Surrogate-model predictions

Task: estimate the ML-predicted r2SCAN+rVV10 result for the I41/amd Zr9S2 (101)/P3121 GaPO4 (10-10) interface (remark: this method failed a lab check: work of separation).
Answer: work of separation 2.2 J/m²

Task: estimate the ML-predicted r2SCAN+rVV10 result for the Fm-3m SrS (100)/P-3m1 PtS2 (0001) interface.
Answer: work of separation 0.43 J/m²

Task: estimate the ML-predicted r2SCAN+rVV10 result for the Fm-3m HgF2 (100)/I-42d ZnSnP2 (100) interface.
Answer: work of separation 2.48 J/m²

Q: What does ML-predicted r2SCAN+rVV10 give for the Cmcm YSi (111)/P63/mmc Ti3Al (10-10) interface?
A: The work of separation is 2.96 J/m².

Q: What does ML-predicted r2SCAN+rVV10 give for an In (101) coating on ZrSiO4 (100) (remark: this method failed a lab check: a work of adhesion's change between two substrates)?
A: The work of separation is 0.59 J/m².

Task: estimate the ML-predicted r2SCAN+rVV10 result for the I4/mmm MoSi2 (001)/Fm-3m VN (100) interface.
Answer: work of separation 1.94 J/m²

Q: What does ML-predicted r2SCAN+rVV10 give for R-3m PdCoO2(01-15) on P63/mmc Zr(10-10)?
A: The work of separation is 4.85 J/m².

Q: What does ML-predicted r2SCAN+rVV10 give for the P63/mmc Nb2AlC (0001)/I4/mmm TiAl3 (001) interface?
A: The work of separation is 4.62 J/m².

Task: estimate the ML-predicted r2SCAN+rVV10 result for the P4/mmm TiAlN2 (001) [rock salt (100)]/Pmmn RuB2 (110) interface.
Answer: work of separation 2.81 J/m²

Q: What does ML-predicted r2SCAN+rVV10 give for I4/mmm WSi2(110) on P63/mmc SrAgP(10-12) (remark: this method failed a lab check: work of separation)?
A: The work of separation is 1.82 J/m².

Q: What does ML-predicted r2SCAN+rVV10 give for the Pnnm Pd2B (010)/Pnma TlAgTe (100) interface (remark: this method failed a lab check: work of separation)?
A: The work of separation is 1.4 J/m².

Task: estimate the ML-predicted r2SCAN+rVV10 result for I4/m Nb5Te4(100) on P63/mmc PdTe(10-10).
Answer: work of separation 0.82 J/m²

Q: What does ML-predicted r2SCAN+rVV10 give for the Pm-3m BaMoO3 (100)/C2/m CuAl (10-1) interface?
A: The work of separation is 1.99 J/m².

Task: estimate the ML-predicted r2SCAN+rVV10 result for the P-6m2 TaN (10-10)/R3m InSe (0001) interface (remark: this method failed a lab check: work of separation).
Answer: work of separation 0.32 J/m²

Task: estimate the ML-predicted r2SCAN+rVV10 result for P42/mnm IrO2(100) on Fd-3m HfMo2(100).
Answer: work of separation 6.24 J/m²

Task: estimate the ML-predicted r2SCAN+rVV10 result for the Pa-3 RuSe2 (100)/R-3m NaRhO2 (10-14) interface.
Answer: work of separation 1.06 J/m²

Task: estimate the ML-predicted r2SCAN+rVV10 result for the P63/mmc BaNiO3 (10-10)/Pnna SnWO4 (010) interface.
Answer: work of separation 1.49 J/m²

Q: What does ML-predicted r2SCAN+rVV10 give for the I41/amd Mg2NF (001)/Fm-3m GeTe (110) interface?
A: The work of separation is 0.49 J/m².

Task: estimate the ML-predicted r2SCAN+rVV10 result for Fd-3m ZnCr2O4(100) on I-4 ZnIn2Se4(100).
Answer: work of separation 0.94 J/m²

Task: estimate the ML-predicted r2SCAN+rVV10 result for the Pnma BeAl2O4 (100)/I-42d AgAlSe2 (110) interface.
Answer: work of separation 1.96 J/m²

Q: What does ML-predicted r2SCAN+rVV10 give for the Pm-3m RuAl (110)/Cmcm YGe (010) interface?
A: The work of separation is 3.25 J/m².

Q: What does ML-predicted r2SCAN+rVV10 give for the P4/mmm Ba2Nb5O9 (001)/Pnma Ru4Si3 (001) interface?
A: The work of separation is 1.64 J/m².

Task: estimate the ML-predicted r2SCAN+rVV10 result for Pnma Ru4Si3(001) on Fm-3m VH2(111).
Answer: work of separation 2.85 J/m²

Task: estimate the ML-predicted r2SCAN+rVV10 result for P63/mmc Ti2InN(0001) on I4/mcm Cr5B3(112).
Answer: work of separation 5.35 J/m²

Task: estimate the ML-predicted r2SCAN+rVV10 result for Fm-3m Pd(100) on Cmcm ScGe2(021).
Answer: work of separation 3.76 J/m²

Q: What does ML-predicted r2SCAN+rVV10 give for the P6/mmm HfB2 (11-20)/Fdd2 PtF4 (110) interface (remark: this method failed a lab check: work of separation)?
A: The work of separation is 3.87 J/m².

Q: What does ML-predicted r2SCAN+rVV10 give for the Im-3m Li (111)/P-62m Pd2Si (0001) interface?
A: The work of separation is 2.42 J/m².

Task: estimate the ML-predicted r2SCAN+rVV10 result for the P63/mmc Os (0001)/I4/mcm Ni2B (101) interface.
Answer: work of separation 5.2 J/m²

Q: What does ML-predicted r2SCAN+rVV10 give for the R-3m RbErS2 (0001)/I4/mmm Ba2ZnN2 (101) interface?
A: The work of separation is 0.9 J/m².

Task: estimate the ML-predicted r2SCAN+rVV10 result for Sn(100) on Ti2N(111) (anti-rutile structure) (remark: this method has passed no lab check, and failed one on pairs that react).
Answer: work of separation 1.99 J/m²

Q: What does ML-predicted r2SCAN+rVV10 give for the Fm-3m Ag (100)/P63/mmc V2AlC (0001) interface?
A: The work of separation is 3.17 J/m².

Q: What does ML-predicted r2SCAN+rVV10 give for the Im-3m Mo (110)/Fm-3m ThO2 (110) interface (remark: this method failed a lab check: work of separation)?
A: The work of separation is 1.3 J/m².